- C26H22MnN12 (P-1, No. 2): ML-r2SCAN+rVV10 shifted to the HSE06 gap efficiency of an ideal solar cell 0.5 μm thick by direct absorption 0.5 %
- BaPdO3 (P63mc, No. 186): ML-r2SCAN shifted to the HSE06 gap efficiency of an ideal solar cell 0.5 μm thick by direct absorption 0.8 %
- AlRuO3 (P-1, No. 2): ML-r2SCAN shifted to the HSE06 gap efficiency of an ideal solar cell 0.5 μm thick by direct absorption 26.4 %
- BaTa2Bi4O12 (Cm, No. 8): ML-r2SCAN shifted to the HSE06 gap efficiency of an ideal solar cell 0.5 μm thick by direct absorption 0.2 %
- BaAgP (Cmcm, No. 63): ML-r2SCAN+rVV10 shifted to the HSE06 gap efficiency of an ideal solar cell 0.5 μm thick by direct absorption 21.7 %
- K3RbAg8B4O12 (Pmmn, No. 59): ML-r2SCAN shifted to the HSE06 gap efficiency of an ideal solar cell 0.5 μm thick by direct absorption 3.3 %
- MgMn2V2O8 (Amm2, No. 38): ML-r2SCAN+U shifted to the HSE06 gap efficiency of an ideal solar cell 0.5 μm thick by direct absorption 2.2 %
- B8H14N6Cd2Zn (P-1, No. 2): ML-r2SCAN+rVV10 shifted to the HSE06 gap efficiency of an ideal solar cell 0.5 μm thick by direct absorption 0.0 %
- BaYS2F (P4/nmm): ML-r2SCAN+rVV10 shifted to the HSE06 gap efficiency of an ideal solar cell 0.5 μm thick by direct absorption 7.4 %
- Ca3CdIn6AgBr15 (C2/m, No. 12): ML-r2SCAN+rVV10 shifted to the HSE06 gap efficiency of an ideal solar cell 0.5 μm thick by direct absorption 1.6 %
- Ba4CeIr2O12 (R-3m, No. 166): ML-r2SCAN shifted to the HSE06 gap efficiency of an ideal solar cell 0.5 μm thick by direct absorption 20.1 %
- ScSiAg (F-43m, No. 216): ML-r2SCAN shifted to the HSE06 gap efficiency of an ideal solar cell 0.5 μm thick by direct absorption 2.8 %
- KNaCa2InCl7 (C2, No. 5): ML-r2SCAN+rVV10 shifted to the HSE06 gap efficiency of an ideal solar cell 0.5 μm thick by direct absorption 0.0 %
- Cs2VHgTe2SeS (C2/m): ML-r2SCAN shifted to the HSE06 gap+SOC efficiency of an ideal solar cell 0.5 μm thick by direct absorption 22.9 %
- ScGeAsSe6 (P-31c): ML-r2SCAN shifted to the HSE06 gap efficiency of an ideal solar cell 0.5 μm thick by direct absorption 17.8 %
- SrLu2Te4 (Pnma): ML-r2SCAN+rVV10 shifted to the HSE06 gap efficiency of an ideal solar cell 0.5 μm thick by direct absorption 12.3 %
- C2H8ClN (C2/c): ML-r2SCAN+rVV10 shifted to the HSE06 gap efficiency of an ideal solar cell 0.5 μm thick by direct absorption 0.0 %
- ZrGaIO6 (P-31c, No. 163): ML-r2SCAN shifted to the HSE06 gap efficiency of an ideal solar cell 0.5 μm thick by direct absorption 1.5 %
- Sr3CuNb2O9 (P-1, No. 2): ML-r2SCAN+U shifted to the HSE06 gap efficiency of an ideal solar cell 0.5 μm thick by direct absorption 0.2 %
- CaPuCl6 (Pmmm, No. 47): ML-r2SCAN+rVV10 shifted to the HSE06 gap efficiency of an ideal solar cell 0.5 μm thick by direct absorption 6.1 %
- GdNb2O6 (P-1, No. 2): ML-r2SCAN shifted to the HSE06 gap efficiency of an ideal solar cell 0.5 μm thick by direct absorption 26.8 %
- Ag2ScSbSe4 (Imma, No. 74): ML-r2SCAN shifted to the HSE06 gap efficiency of an ideal solar cell 0.5 μm thick by direct absorption 6.9 %
- C10H17N3PbF2 (P-1, No. 2): ML-r2SCAN+rVV10 shifted to the HSE06 gap efficiency of an ideal solar cell 0.5 μm thick by direct absorption 0.0 %
- RbTaH2Cl8 (P-1): ML-r2SCAN+rVV10 shifted to the HSE06 gap efficiency of an ideal solar cell 0.5 μm thick by direct absorption 0.0 %